a-Ge₃₃As₂₄Se₂₆S₁₇ by ML-r2SCAN+rVV10 (remark: a learned potential made the glass) => density 4.27 g/cm³
amorphous 85HfO₂·15SiO₂ by ML-r2SCAN+rVV10 (remark: a learned potential made the glass) => density 8.41 g/cm³
a-Si₀.₇₅Al₀.₂₅O₁.₀₁₇N₀.₅₇₂ by ML-r2SCAN+rVV10 (remark: a learned potential made the glass) => density 2.76 g/cm³
amorphous Ge19Se75Te6 by ML-r2SCAN+rVV10 (remark: a learned potential made the glass) => density 4.28 g/cm³
a-B₀.₄₁Si₀.₃₁Al₀.₂₈O₀.₆₇₈N₀.₆₅₁ by ML-r2SCAN+rVV10 (remark: a learned potential made the glass) => density 2.56 g/cm³
amorphous 65.2SiO₂·24.3TiO₂·10.5La₂O₃ by ML-r2SCAN+rVV10 (remark: a learned potential made the glass) => density 3.48 g/cm³
amorphous Si41Al41La18 oxynitride with 32% N by ML-r2SCAN+rVV10 (remark: a learned potential made the glass) => density 3.74 g/cm³
amorphous As61Se24Sb15 by ML-r2SCAN+rVV10 (remark: a learned potential made the glass) => density 4.97 g/cm³
amorphous Cr62Ta38 oxide by ML-r2SCAN+rVV10 (remark: a learned potential made the glass) => density 5.43 g/cm³
amorphous Y72Ta15Si13 oxide by ML-r2SCAN+rVV10 (remark: a learned potential made the glass) => density 5.49 g/cm³
amorphous Zr71Zn29 oxide by ML-r2SCAN+rVV10 (remark: a learned potential made the glass) => density 5.55 g/cm³
amorphous 36.8Al₂O₃·61.1ZnO·2.1B₂O₃ by ML-r2SCAN+rVV10 (remark: a learned potential made the glass) => density 3.99 g/cm³
a-Ge₁₈P₃₁Te₅₁ by ML-r2SCAN+rVV10 (remark: a learned potential made the glass) => density 4.79 g/cm³
amorphous Ti72Mg9W19 by ML-r²SCAN (remark: a learned potential made the glass) => density 6.89 g/cm³
a-Te₀.₇₁Ta₀.₂₉O₀.₆₄₁N₁.₀₀₃ by ML-r2SCAN+rVV10 (remark: a learned potential made the glass) => density 6.24 g/cm³
amorphous 28.1In₂O₃·51.9HfO₂·20Ga₂O₃ by ML-r2SCAN+rVV10 (remark: a learned potential made the glass) => density 7.41 g/cm³
amorphous Sn77Ge18In5 oxide by ML-r2SCAN+rVV10 (remark: a learned potential made the glass) => density 6.22 g/cm³
amorphous 60.4Al₂O₃·22.6P₂O₅·5.7Ga₂O₃·11.3ZnO by ML-r2SCAN+rVV10 (remark: a learned potential made the glass) => density 3.11 g/cm³
a-Ge₅₁Si₁₀Se₃₉ by ML-r2SCAN+rVV10 (remark: a learned potential made the glass) => density 4.59 g/cm³
a-Ge₄₆Si₁₇As₃₇ by ML-r2SCAN+rVV10 (remark: a learned potential made the glass) => density 4.78 g/cm³
Zr₆₃Ta₃₇ amorphous alloy by ML-r²SCAN (remark: a learned potential made the glass) => density 9.64 g/cm³
a-Si₀.₅₁Zn₀.₄₉O₁.₁₃₆N₀.₂₄₉ by ML-r2SCAN+rVV10 (remark: a learned potential made the glass) => density 3.69 g/cm³
a-Al₀.₇₃B₀.₂₇O₀.₈₁₄N₀.₄₅₈ by ML-r2SCAN+rVV10 (remark: a learned potential made the glass) => density 2.86 g/cm³
amorphous Sn48Ba52 by ML-r2SCAN+rVV10 (remark: a learned potential made the glass) => density 5.20 g/cm³
a-Zn₂₆As₅Se₆₉ by ML-r2SCAN+rVV10 (remark: a learned potential made the glass) => density 4.57 g/cm³
a-Sb₃₂Te₉Se₅₉ by ML-r2SCAN+rVV10 (remark: a learned potential made the glass) => density 5.24 g/cm³
amorphous 20.3Al₂O₃·37.9HfO₂·31.4MgO·10.5Y₂O₃ by ML-r2SCAN+rVV10 (remark: a learned potential made the glass) => density 5.74 g/cm³
amorphous Fe42B36Co11Hf11 by ML-r²SCAN (remark: a learned potential made the glass) => density 8.65 g/cm³
a-Sn₃₅Se₆₅ by ML-r2SCAN+rVV10 (remark: a learned potential made the glass) => density 5.18 g/cm³
amorphous Co49Fe35Zr16 by ML-r²SCAN (remark: a learned potential made the glass) => density 8.00 g/cm³
amorphous 29B₂O₃·55.1SiO₂·15.9Na₂O by ML-r2SCAN+rVV10 (remark: a learned potential made the glass) => density 2.16 g/cm³
Ca₃₅Pd₃₀Zr₂₄Ti₁₁ amorphous alloy by ML-r²SCAN (remark: a learned potential made the glass) => density 4.87 g/cm³